| formula | symmetry | case | theory | remark | result |
|---|---|---|---|---|---|
| triclinic Ca$_4$DyO$_{12}$P$_2$Y | P1 | (1-10) slab | ML-DFT (r2SCAN) | - | surface energy 1.10 J/m2 |
| orthorhombic MgP$_2$Si | Pna2$_1$ | aluminum-for-magnesium substitution | ML-r²SCAN with HSE06 band edges | further charges may be stable | transition level above valence band (+1/0) 2.36 eV |
| In0.1875Al0.8125As0.1875Sb0.8125/In0.4375Ga0.5625As on GaAs(001) | - | - | ML-HSE06 with spin–orbit coupling | this method failed a lab check | electron barrier from the first layer into the second -0.32 eV |
| Al$_{0.3125}$Ga$_{0.6875}$As$_{0.8125}$Sb$_{0.1875}$–In$_{0.125}$Al$_{0.875}$P$_{0.1875}$Sb$_{0.8125}$ heterointerface, strained to ZnS$_{0.0625}$Te$_{0.9375}$ (001) | - | - | ML-HSE06 with spin–orbit coupling | this method failed a lab check | electron barrier from the first layer into the second 0.58 eV |